Calculated results with some random noise added

{"compound": "monoclinic HfO2", "system": "Ti occupying one Hf site with Si on the Hf sublattice as its nearest neighbour", "method": "approximate HSE06", "remark": "some electrons of Si_Hf–Ti_Hf(-3) may be the host's own; Si_Hf–Ti_Hf(-4) may not be converged", "ε(-3/-4) above the valence band maximum [eV]": 5.76}
{"compound": "4H-SiC", "space_group": "P63mc", "system": "interstitial H next to a N_i interstitial", "method": "approximate HSE06", "remark": "N_i can rearrange into a lower defect", "complex binding energy with E_F at the conduction band's bottom [eV]": 0.99}